Estimated by a model fitted to DFT

Pm-3m YAg(110) on Fd-3m YPt2(110) was studied in ML-r2SCAN+rVV10, where its work of separation equals 3.04 J/m².
Within ML-r2SCAN+rVV10, TaNi$_2$(001) with a LiGa(111) overlayer is found to have a work of separation of 2.71 J/m².
Within ML-r2SCAN+rVV10, CsBr(110) with a ZnSnSb$_2$(110) overlayer is found to have a work of separation of 0.26 J/m².
Within ML-r2SCAN+rVV10, NbPd$_3$(001) with a LaPd$_3$(100) overlayer is found to have a work of separation of 4.55 J/m².
Ta$_3$N$_5$(001) with a Bi$_4$Se$_3$(0001) overlayer was studied in ML-r2SCAN+rVV10 (remark: this method failed a lab check: work of separation), where its work of separation equals 0.68 J/m².
a film of Al$_3$Sc(111) on HfN(001) was studied in ML-r2SCAN+rVV10 (remark: this method has passed no lab check, and failed one on pairs that react), where its work of separation equals 2.09 J/m².
Within ML-r2SCAN+rVV10, a film of Tl(0001) on NbO(110) (remark: this method has passed no lab check, and failed one on pairs that react) is found to have a work of separation of 1.69 J/m².
RuAl(110) with a FePd(101) overlayer was studied in ML-r2SCAN+rVV10, where its work of separation equals 3.98 J/m².
BiAlO$_3$(11$\bar{2}$0) with a trigonal La$_2$O$_3$(01$\bar{1}$1) overlayer was studied in ML-r2SCAN+rVV10, where its work of separation equals 1.34 J/m².
Within ML-r2SCAN+rVV10, hexagonal CdS(11$\bar{2}$0) with a VP(10$\bar{1}$0) overlayer (remark: this method failed a lab check: work of separation) is found to have a work of separation of 0.63 J/m².